Machine-learning estimates (not calculations)

With ML-r2SCAN+rVV10, we obtain for monoclinic ordered Cs0.5Rb0.5Mg4As2P(110) surface (P2_1) (from the bulk band edges) an ionization potential of 3.56 eV. With ML-HSE06, we obtain for the (010) surface of monoclinic magnesium scandium silver sulfide (Mg2ScAg5S6) (C2/m) (from the bulk band edges) an ionization potential of 5.88 eV. Calculations on the (10-2) surface of Li3Al2Tl3O6 (P2/m) (from the bulk band edges) with ML-HSE06 yield an ionization potential of 5.07 eV. Calculations on the (101) surface of tetragonal rubidium magnesium phosphide (RbMgP) (P4/nmm) (from the bulk band edges) with ML-HSE06 yield an ionization potential of 2.92 eV. With ML-HSE06, we obtain for trigonal Al1 As1 Ga1 O7 Sb1 Sr1(0001) surface (P3m1) (from the bulk band edges) an ionization potential of 5.24 eV. With ML-r2SCAN, we obtain for monoclinic KH2CO2(001) surface (C2/c) (from the bulk band edges) an ionization potential of 5.61 eV. With ML-r2SCAN, we obtain for monoclinic Li1 Mo1 O6 P1(10-1) surface (P2_1/c) (from the bulk band edges) an ionization potential of 8.55 eV. Calculations on Gd2Zr2O7 pyrochlore(110) surface (from the bulk band edges) with ML-r2SCAN yield an ionization potential of 5.54 eV. With ML-r2SCAN+U, we obtain for triclinic Ca1 Co1 N2 O7(010) surface (P-1) (from the bulk band edges) an ionization potential of 7.11 eV. With ML-HSE06, we obtain for the (001) surface of Fr2OsO2F4 (C2/m) (from the bulk band edges) an ionization potential of 5.80 eV. With ML-HSE06, we obtain for orthorhombic Ba1 Na1 Nd1 O9 Si3(101) surface (P2_12_12_1) (from the bulk band edges) (remark: 4f levels left out) an ionization potential of 6.99 eV. With ML-r2SCAN, we obtain for triclinic Ac1 Li1 O1 S1(001) surface (P-1) (from the bulk band edges) an ionization potential of 5.02 eV. With ML-HSE06, we obtain for monoclinic Ge1 Se6 Si2(31-1) surface (C2/c) (from the bulk band edges) an ionization potential of 6.23 eV. With ML-HSE06, we obtain for the (100) surface of monoclinic barium molybdenum iridium oxide (BaMo2IrO9) (P2_1) (from the bulk band edges) an ionization potential of 7.65 eV. Calculations on the (10-13) surface of trigonal potassium zinc aluminum arsenide (KZnAlAs2) (P3m1) (from the bulk band edges) with ML-HSE06 yield an ionization potential of 3.93 eV. With ML-HSE06, we obtain for tetragonal O5 S1 Sc2 Sr3(113) surface (P4/mmm) (from the bulk band edges) an ionization potential of 3.82 eV. Calculations on the (010) surface of Zr2TiGeO8 (P2) (from the bulk band edges) with ML-r2SCAN yield an ionization potential of 8.00 eV. Calculations on orthorhombic Al1 As1 Be4 K1 P3(013) surface (Imm2) (from the bulk band edges) with ML-HSE06 yield an ionization potential of 4.54 eV. Calculations on the (0001) surface of hexagonal strontium copper silver arsenide (Sr2CuAgAs2) (P-6m2) (from the bulk band edges) with ML-r2SCAN yield an ionization potential of 1.72 eV. With ML-HSE06, we obtain for the (111) surface of monoclinic calcium lanthanum titanium oxide (CaLa2TiO6) (P2_1/c) (from the bulk band edges) an ionization potential of 6.69 eV. With ML-HSE06, we obtain for the (001) surface of orthorhombic calcium fluoride (CaF2) (P2_12_12_1) (from the bulk band edges) an ionization potential of 9.30 eV. Calculations on the (110) surface of orthorhombic nickel hafnium oxide (NiHf2O5) (Cmcm) (from the bulk band edges) with ML-r2SCAN yield an ionization potential of 6.01 eV. Calculations on trigonal B2 Br1 Cd1 K1 O6 Zn2(10-12) surface (P-31c) (from the bulk band edges) with ML-HSE06 yield an ionization potential of 7.55 eV. With ML-HSE06, we obtain for the (0001) surface of CsTmS2 (R-3m) (from the bulk band edges) (remark: 4f levels left out) an ionization potential of 2.07 eV. Calculations on the (110) surface of orthorhombic iron aluminum oxide (FeAl2O4) (Imma) (from the bulk band edges) with ML-HSE06 yield an ionization potential of 4.93 eV. Calculations on tetragonal Ba1 F1 Ga1 Te1(001) surface (P4/nmm) (from the bulk band edges) with ML-r2SCAN yield an ionization potential of 4.24 eV. With ML-r2SCAN, we obtain for the (110) surface of orthorhombic copper indium sulfide (CuInS2) (Pna2_1) (from the bulk band edges) an ionization potential of 5.18 eV. With ML-HSE06, we obtain for orthorhombic Ga1 P1 Se5 Sr2(100) surface (Cmc2_1) (from the bulk band edges) an ionization potential of 4.98 eV. With ML-HSE06, we obtain for the (010) surface of monoclinic lanthanum niobium oxide (LaNbO4) (Pm) (from the bulk band edges) an ionization potential of 7.41 eV. With ML-HSE06, we obtain for tetragonal As2 Ni1 O6(110) surface (P4_2/mnm) (from the bulk band edges) an ionization potential of 9.38 eV. With ML-HSE06, we obtain for the (31-1) surface of monoclinic barium silver thorium selenide (Ba2Ag2ThSe5) (C2/m) (from the bulk band edges) an ionization potential of 4.97 eV. With ML-HSE06, we obtain for the (01-12) surface of rhombohedral bismuth zirconium tungsten oxide (BiZr7W16O64) (R3) (from the bulk band edges) an ionization potential of 8.56 eV.